Machine-learning estimates, not calculations

* cubic InP [F-43m], single Fe interstitial paired with Na at an interstitial site at nearest-neighbour distance: surrogate HSE06 pair binding energy at total charge +1 0.15 eV
* α-quartz GeO2 [P3121], complex of P substituting for Ge and Se at an O site: estimated HSE06 reaction energy gain for P_Ge(+1) + Se_O(+2) → P_Ge–Se_O(+3) -1.37 eV
* rutile SnO2, substitutional F on the O site as a nearest neighbour of P occupying one O site: ML-predicted HSE06 binding energy (positive if they attract) (F_O(+1) + P_O(0) → F_O–P_O(+1)) 0.27 eV
* HfZrO4 [Pc], Si substituting for Hf next to an interstitial Co atom, an ordered alloy: ML-estimated HSE06 binding energy associated with Si_Hf(-1) + Co_i(0) → Si_Hf–Co_i(-1) 1.24 eV
* polar orthorhombic HfO2, one Hf atom in place of a host O atom and an interstitial O atom side by side: ML-estimated HSE06 energy released by the reaction Hf_O(+4) + O_i(-2) → Hf_O–O_i(+2) 3.35 eV
* beta-Ga2O3, As on the O sublattice directly beside the Ga monovacancy: surrogate HSE06 defect-pair binding energy for As_O(+1) + v_Ga(-3) → As_O–v_Ga(-2) 2.81 eV
* α-quartz SiO2, single K interstitial paired with a single K atom replacing Si at nearest-neighbour distance: ML-estimated HSE06 fixed-charge binding energy (q = -1) 3.03 eV
* wurtzite GaN, nearest-neighbor pair of Fe in place of one Ga atom and As at a Ga site: surrogate HSE06 binding energy associated with As_Ga(+2) + Fe_Ga(0) → As_Ga–Fe_Ga(+2) 0.05 eV
* wurtzite AlN, As on N's site next to Sc on Al's site: surrogate HSE06 reaction energy gain for As_N(0) + Sc_Al(0) → As_N–Sc_Al(0) -0.05 eV
* InGaZnO4 [P2/m], Mg substituting for Ga immediately neighbouring a single Ge atom replacing In, an ordered alloy: ML-HSE06 binding energy with the Fermi level at the valence band's top 0.11 eV
* 4H-SiC, first-neighbour pair formed by a single Sc atom replacing Si and K substituting for C: ML-predicted HSE06 reaction energy gain for K_C(+1) + Sc_Si(-1) → K_C–Sc_Si(0) 1.57 eV
* diamond, first-neighbour pair formed by the Cl interstitial and the C monovacancy: ML-estimated HSE06 binding energy (positive if they attract) (v_C(-1) + Cl_i(0) → v_C–Cl_i(-1)) 7.7 eV
* bulk 2H-MoS2, complex of substitutional O on the S sublattice and Y in place of one Mo atom: ML-predicted HSE06 binding energy (positive if they attract) (between neutral defects) 0.82 eV
* SiGe, ordered as zinc blende (the real alloy is random), substitutional As on the Si sublattice paired with a Li atom at an interstitial site: ML-predicted HSE06 fixed-charge binding energy for As_Si(+1) + Li_i(+1) + 2 e⁻ → As_Si–Li_i(0) 0.16 eV
* hexagonal La2O3 [P-3m1], C atom occupying an O site next to a vacant O site: ML-estimated HSE06 binding energy (positive if they attract) (C_O(+4) + v_O(+2) → C_O–v_O(+6)) -0.48 eV
* beta-Si3N4 [P63/m], single Li interstitial adjacent to the Ge_Si substitutional defect: estimated HSE06 binding energy (attraction positive) for Ge_Si(0) + Li_i(-1) → Ge_Si–Li_i(-1) 1.98 eV
* zinc-blende GaAs, Sc at a site normally held by Ga and the Li_i defect on neighbouring sites: ML-predicted HSE06 complex binding energy, Sc_Ga(0) + Li_i(+1) → Sc_Ga–Li_i(+1) 0.07 eV
* α-Al2O3, P at a site normally held by Al paired with the La_Al substitutional defect at nearest-neighbour distance: ML-predicted HSE06 fixed-charge binding energy (q = +3) -0.14 eV
* monoclinic ZrO2, Be_i defect paired with an extra Ni atom between lattice sites at nearest-neighbour distance: ML-predicted HSE06 binding energy evaluated at the host's own trapped hole's level -1.26 eV
* tetragonal SrTiO3 [I4/mcm], Sr vacancy with Fe at a site normally held by Ti as its nearest neighbour: ML-predicted HSE06 binding energy in the neutral charge state 0.38 eV
* cubic CdTe, first-neighbour pair formed by C at a site normally held by Te and Si substituting for Cd: estimated HSE06 equilibrium binding energy at mid-gap 1.49 eV
* rock-salt MgO, 1NN complex of Y on the Mg sublattice with substitutional Hf on the Mg site: estimated HSE06 charge-conserving binding energy for Hf_Mg(0) + Y_Mg(+1) → Hf_Mg–Y_Mg(+1) 0.41 eV
* orthorhombic Si2N2O, nearest-neighbor pair of Y replacing a Si atom and a C_N substitution: estimated HSE06 pair binding energy at total charge -2 -1.28 eV
* tetragonal SnO, Na_Sn-P_O pair: surrogate HSE06 stabilization energy of the pair in Na_Sn(-1) + P_O(-1) + 2 h⁺ → Na_Sn–P_O(0) 0.58 eV